Surrogate-model predictions

{"formula": "m-HfO2", "case": "complex of a zirconium dopant on a hafnium site and a niobium dopant on a hafnium site", "xc": "surrogate HSE06", "remark": "shallow levels aren't counted", "(+/0) CTL below the CBM [eV]": 1.94}
{"formula": "HfZrO4", "sg": "Pc", "case": "complex of a tungsten dopant on a zirconium site and a manganese dopant on a hafnium site, ordered alloy phase", "xc": "ML-predicted HSE06", "complex binding energy (Mn_Hf′′ + W_Zr•• → (Mn_Hf–W_Zr)×, isolated defects minus complex) [eV]": 1.05}
{"formula": "wurtzite GaN", "case": "complex of a niobium dopant on a gallium site and a cadmium dopant on a gallium site", "xc": "estimated HSE06", "remark": "shallow levels aren't counted", "(+/0) CTL above the VBM [eV]": 2.54}
{"formula": "InGaZnO4", "sg": "P2/m", "case": "Al on In's site next to Zr on Ga's site, an ordered alloy", "xc": "surrogate HSE06", "complex binding energy (neutral pair from neutral constituents, isolated defects minus complex) [eV]": 0.12}
{"formula": "SiC", "sg": "F-43m", "case": "N migration by the vacancy mechanism, 3C, on Si's site, paired with a vacancy of Si, charge -1", "xc": "ML-r2SCAN", "migration barrier [eV]": 5.36}
{"formula": "cubic GaAs", "case": "complex of a zinc dopant on a gallium site and an aluminum dopant on a gallium site", "xc": "ML-predicted HSE06", "complex binding energy (p-type limit, EF = Ev, isolated defects minus complex) [eV]": 0}
{"formula": "HfSiO4", "sg": "I41/amd", "case": "Zn on Hf's site next to a vacancy of Hf", "xc": "ML-HSE06", "complex binding energy (Zn_Hf′′ + V_Hf× → (Zn_Hf–V_Hf)′′, isolated defects minus complex) [eV]": 0.54}
{"formula": "cubic Y2O3", "sg": "Ia-3", "case": "complex of an interstitial fluorine atom and an interstitial chlorine atom", "xc": "ML-estimated HSE06", "remark": "shallow levels aren't counted", "(2+/+) CTL above the VBM [eV]": 0.41}
{"formula": "beta-Ga2O3", "sg": "C2/m", "case": "complex of an interstitial iron atom and a lithium dopant on a gallium site", "xc": "estimated HSE06", "remark": "shallow levels aren't counted", "(+/0) CTL above the VBM [eV]": 1.12}
{"formula": "baddeleyite (ZrO2)", "case": "complex of a chlorine dopant on an oxygen site and a cadmium dopant on a zirconium site", "xc": "ML-predicted HSE06", "complex binding energy (Cd_Zr× + Cl_O••• → (Cd_Zr–Cl_O)•••, isolated defects minus complex) [eV]": 1.4}
{"formula": "tetragonal SrTiO3", "sg": "I4/mcm", "case": "N on O's site next to Ta on Sr's site", "xc": "ML-predicted HSE06", "complex binding energy (N_O•• + Ta_Sr••• → (N_O–Ta_Sr)•••••, isolated defects minus complex) [eV]": 0.27}
{"formula": "hexagonal GeO2", "case": "complex of an interstitial lithium atom and a titanium dopant on a germanium site", "xc": "estimated HSE06", "complex binding energy (neutral pair from neutral constituents, isolated defects minus complex) [eV]": 0.24}